Values estimated by a neural network for known or invented materials (not first-principles results).

Task: estimate the ML-DFT (r2SCAN) result for the (101) surface plane of TlTi3 (I4/mmm, No. 139).
Answer: work function 3.98 eV

Q: What does ML-hybrid DFT (HSE06) give for SrLiPO4 (P61, No. 169)?
A: The electronic permittivity is 2.56.

Q: What does ML-DFT-PBEsol give for Y3Cu10Pd6 (P-4m2)?
A: The shear modulus is 47.5 GPa.

Q: What does ML-DFT (r2SCAN) give for W3Os/a-HfO2 (remark: a learned potential made the glass)?
A: The unrelaxed work of separation is 3.04 J/m².

Task: estimate the ML-hybrid DFT (HSE06) result for Na8I4F3Cl (R-3m, No. 166).
Answer: predicted band gap 4.64 eV

Q: What does ML-r²SCAN with HSE06 band edges give for CoGa3 on ZnO(10-10) (remark: this method failed a lab check)?
A: The electron barrier is -0.08 eV.

Task: estimate the ML-DFT (r2SCAN) result for CsCl-type PdSc.
Answer: resistivity at 300 K 10.8 μΩ cm

Q: What does ML-DFT (r2SCAN) give for ZrRh3 on a diamond (001) substrate?
A: The interface energy is 3.88 J/m².